Calculated results with some random noise added

Calculations on Al at a site normally held by Zr as a nearest neighbour of Ti on the Hf sublattice in Hf0.5Zr0.5O2 in hafnia's polar orthorhombic form, with Hf and Zr in alternate (001) planes with approximate HSE06 yield a -2/-3 thermodynamic level below the CBM of 0.24 eV.

With approximate HSE06, we obtain for As on Si's site next to F on C's site in 4H-SiC (remark: at or just beyond a band edge in HSE06) a CBM-referenced depth of ε(0/-1) of 0.09 eV.

With approximate HSE06, we obtain for Al on Y's site in cubic Y2O3 a +1/0 level below the conduction band minimum of 4.82 eV.

Calculations on a complex of one Ti atom in place of a host Ga atom and a vacancy on the O sublattice at nearest-neighbour separation in β-Ga2O3 with approximate HSE06 yield a +3/+1 level below the conduction band minimum of 1.68 eV.